Correction: the ML-estimated ionization potential of In2H5PbSBrN6 is 6.41 electron-volts.
Panel (b): GeP2Br2C6F16, room-temperature ML-estimated ionization energy 7.4 electron volts.
It is well established that the ML-estimated photoemission threshold of Hg₃Se is 5.41 eV.